Estimates from a network trained on simulations.

With ML-r2SCAN+rVV10, without spin-orbit coupling, averaged at 300 K, over all directions, we obtain for TmAgGeSe3 in P3m1 an avg. m_h* of 0.6 m_0. With ML-r2SCAN+rVV10, we obtain for CuZn(110) on Nb2O5(110) (B-type pentoxide structure) (remark: this method failed a lab check) a work of separation (WoS) of 0.8 J/m^2. With ML-r2SCAN+rVV10, we obtain for YSc2TlH4Cl8 in #2 an estimated bandgap energy of 3.6 eV. Calculations on CoIr7 in #187 with ML-r²SCAN (remark: without LO-TO splitting) yield a top zone-centre optical mode of 216 1/cm. Calculations on a-Ge27Te40Sb33 with ML-r²SCAN (remark: a learned potential made the glass) yield a dielectric constant κ (static) of 41. With ML-r2SCAN with HSE06's shift, we obtain for a-Hf0.81B0.16Ba0.03O1.172N0.479 (remark: a learned potential made the glass; this method failed a lab check) an estimated Tauc-plot optical bandgap of 3.8 eV. With an ML model of a dielectric-dependent hybrid+SOC, we obtain for β-Al1.25In0.5Ga0.25O3/β-Al0.75Ga1.25O3 on β-AlGaO3(001) (remark: this method failed a lab check) a conduction band discontinuity ΔE_c (positive if higher in β-Al0.75Ga1.25O3) of 0.3 eV. Calculations on a S antisite on the Se site (SSe) in InSbSeS2 in #166 with ML-DD-RSH-CAM (remark: further charges may be stable) yield a transition level ε(+/0) measured from the VBM of 0.0 eV. With ML-r2SCAN+rVV10, we obtain for Cu2ZnSiSeS3 in #1 (temperature: 300) a directionally averaged lattice thermal conductivity κ_l at room temperature for a monoisotopic composition (Peierls–Boltzmann equation, r2SCAN) of 6 W m⁻¹ K⁻¹. With ML-r2SCAN+rVV10, we obtain for ML MoSSe (Se side down) in contact with Sb(0001) an unrelaxed W_sep of 0.2 J/m^2. With ML-r²SCAN, we obtain for W33Mo31Fe18Si18 amorphous alloy (remark: a learned potential made the glass) a mass density (ρ) of 12.1 g/cm3. Calculations on the (010) facet of BaEr2Si3O10 in #11 with ML-RPBE yield a ΔE_OH* (RPBE) of 1.6 eV. Calculations on P63/mmc Tc(0001) on R-3 MgTiO3(01-12) with ML-r2SCAN+rVV10 (remark: this method failed a lab check) yield a work of interfacial separation of 1.7 J/m^2. With ML-HSE06, on the structure from r2SCAN+rVV10, we obtain for CdZrAsP in #24 an electronic contribution to the relative permittivity at the HSE06 level of 12. With ML-r2SCAN with HSE06 band edges, we obtain for a vacancy on the Al sublattice (VAl) in ordered Al0.25In0.375Ga0.375P in #4 (at the allowed chemical potentials that minimize its formation energy) (remark: further charges may be stable) a defect formation energy with E_F halfway between the VBM and CBM of 2.9 eV. Calculations on ZrTi2Ni in #63 with ML-r2SCAN+rVV10 yield a bulk modulus K of 129 GPa. Calculations on Nb3MnSb2 in #11 with ML-r²SCAN yield an intraband plasma frequency of 2.1 eV. With ML-r2SCAN+rVV10, we obtain for Ca2Zr2BiP in F-43m an intraband plasma frequency of 2.3 eV. Calculations on Y on Fe's site in Li4Fe2Si3O10 in C2/c with ML-HSE06 (remark: further charges may be stable) yield a transition level ε(+/0) measured from the VBM of 2.9 eV. Calculations on Al2MgTiO6 in P21/c (at 300 K) with ML-r²SCAN yield a κ_L (isotopically pure) of 8 W m⁻¹ K⁻¹. With ML-r2SCAN+rVV10, we obtain for amorphous Si71Zr15Co14 oxide (remark: a learned potential made the glass) an elastic modulus of 67 GPa. With ML-r2SCAN+rVV10, we obtain for SrTh3Ag2Sb3As3 in Amm2 a modulus of elasticity in shear of 43 GPa. Calculations on the (011) facet of SrVBi6Pt2 in #74 with ML-PBEsol yield an E_vac − E_F of 3.9 eV. Calculations on H at an interstitial site (H_i) in CuMgHgAlTe4 in #82 with an ML model of the study of a defect (r2SCAN, against HSE06's band edges) (remark: further charges may be stable) yield an E_form (mid-gap Fermi level, growth conditions favoring the defect) of 1.8 eV. Calculations on KCa3Hf3InP6O26 in #7 with ML-r²SCAN (remark: without LO-TO splitting) yield a top zone-centre optical mode of 1190 1/cm. Calculations on ZnCdSe (Zn fraction 0.1875)/InAsP (P fraction 0.8125), pseudomorphic on Zn0.375Cd0.625Se(001) with ML-HSE06+SOC (remark: this method failed a lab check) yield a conduction band discontinuity ΔE_c (positive if higher in InAs0.1875P0.8125) of 0.1 eV. With ML-r²SCAN, we obtain for Lu2In in P63/mmc a formation enthalpy of -0.4 eV atom⁻¹. With ML-r²SCAN, we obtain for the (310) facet of LaPt2Ti4 in #136 an E_vac − E_F of 3.5 eV. Calculations on hydrogen in silver at 900 K with ML-r²SCAN yield a grain boundary segregation free energy of 0.0 eV. Calculations on Ba3GaSb3 in P63/m (temperature: 300) with ML-r²SCAN yield a directionally averaged lattice thermal conductivity κ_l at room temperature for a monoisotopic composition (Peierls–Boltzmann equation, r2SCAN) of 1.2 W m⁻¹ K⁻¹. With ML-r2SCAN+U and HSE06, we obtain for Sr2Mg4Be3O9 in #8 a high-frequency dielectric constant of 3.0. Calculations on a film of hexagonal C(0001) on hexagonal BaAgSb(10-10), fit 2 with ML-r2SCAN+rVV10 with HSE06 band edges (remark: this method failed a lab check) yield an electron barrier height of 0.6 eV.